Machine-learning estimates, not calculations

Q: What does ML-r2SCAN+rVV10 give for orthorhombic Nb3B4(001) on a hexagonal LaZn5(11-21) substrate?
A: The work of separation is 3.16 J m⁻².

Q: What does ML-r2SCAN+rVV10 give for tetragonal TiAl3(112) on a L12-ordered CuAu3(111) substrate?
A: The work of separation is 3.13 J m⁻².

Task: estimate the ML-r2SCAN+rVV10 result for cubic TiRu(100) on a tetragonal SnO(001) substrate (remark: this method failed a lab check: work of separation).
Answer: work of separation 1.92 J m⁻²

Task: estimate the ML-r2SCAN+rVV10 result for L12 ScRh3(111) on a cubic BaO(100) substrate (remark: this method failed a lab check: work of separation).
Answer: work of separation 1.21 J m⁻²

Task: estimate the ML-r2SCAN+rVV10 result for Ce(001) in contact with spinel-type MgGa2O4(001) (remark: this method failed a lab check: a work of adhesion's change between two substrates).
Answer: work of separation 1.56 J m⁻²

Q: What does ML-r2SCAN+rVV10 give for face-centered cubic Pd(111) on a rhombohedral Ni3C(01-12) substrate?
A: The work of separation is 3.96 J m⁻².

Q: What does ML-r2SCAN+rVV10 give for cubic V3Ge(100) on an orthorhombic AuSn4(010) substrate?
A: The work of separation is 2.35 J m⁻².

Task: estimate the ML-r2SCAN+rVV10 result for antifluorite Ir2P(110) on a cubic Pd3Sn(110) substrate.
Answer: work of separation 3.67 J m⁻²

Q: What does ML-r2SCAN+rVV10 give for P21/m MoTe2(001) on Fm-3m TaC(100)?
A: The work of separation is 0.96 J m⁻².

Task: estimate the ML-r2SCAN+rVV10 result for CuAu-type NbIr(100) on a tetragonal ZnF2(100) substrate (remark: this method failed a lab check: work of separation).
Answer: work of separation 2.23 J m⁻²

Task: estimate the ML-r2SCAN+rVV10 result for Ni(001) on TaN(10−10) (tungsten carbide structure) (remark: this method has passed no lab check, and failed one on pairs that react).
Answer: work of separation 3.1 J m⁻²

Task: estimate the ML-r2SCAN+rVV10 result for Ga(010) in contact with In2O3(0001) (corundum type) (remark: this method failed a lab check: a work of adhesion's change between two substrates).
Answer: work of separation 1.73 J m⁻²

Task: estimate the ML-r2SCAN+rVV10 result for cubic Fe(110) on a Co2Si-type Ni2Ge(100) substrate.
Answer: work of separation 3.7 J m⁻²

Task: estimate the ML-r2SCAN+rVV10 result for hexagonal Pt2B(0001) on a trigonal Sc2C(0001) substrate.
Answer: work of separation 4.43 J m⁻²

Task: estimate the ML-r2SCAN+rVV10 result for body-centered cubic Ta(110) on a D8m W5Si3(100) substrate.
Answer: work of separation 3.64 J m⁻²

Task: estimate the ML-r2SCAN+rVV10 result for Ru(0001) in contact with rock salt-type VC(110) (remark: this method has passed no lab check, and failed one on pairs that react).
Answer: work of separation 5.34 J m⁻²

Task: estimate the ML-r2SCAN+rVV10 result for Os(0001) in contact with V-terminated 211 MAX-type V2AlC(0001) (remark: this method has passed no lab check, and failed one on pairs that react).
Answer: work of separation 6.23 J m⁻²

Task: estimate the ML-r2SCAN+rVV10 result for trigonal HfTe2(0001) on an AlB2-type ThNi2(0001) substrate.
Answer: work of separation 1.73 J m⁻²

Task: estimate the ML-r2SCAN+rVV10 result for CuZn(110) in contact with TiO2(110) (rutile type) (remark: this method failed a lab check: a work of adhesion's change between two substrates).
Answer: work of separation 1.12 J m⁻²

Task: estimate the ML-r2SCAN+rVV10 result for Al3Sc(111) in contact with fluorite-type ThO2(111) (remark: this method failed a lab check: a work of adhesion's change between two substrates).
Answer: work of separation 0.89 J m⁻²

Q: What does ML-r2SCAN+rVV10 give for Fddd Ag2SO4(111) on I4/mmm Ba2ZrS4(001)?
A: The work of separation is 1.11 J m⁻².

Q: What does ML-r2SCAN+rVV10 give for face-centered cubic Al(100) on a L12 PaIr3(110) substrate?
A: The work of separation is 5.01 J m⁻².

Task: estimate the ML-r2SCAN+rVV10 result for cubic PdCu3(100) on an α-Bi2Ti4O11(100) substrate (remark: this method failed a lab check: work of separation).
Answer: work of separation 0.69 J m⁻²

Q: What does ML-r2SCAN+rVV10 give for monoclinic Li3TaO4(001) on a cubic perovskite RbGeI3(100) substrate?
A: The work of separation is 0.41 J m⁻².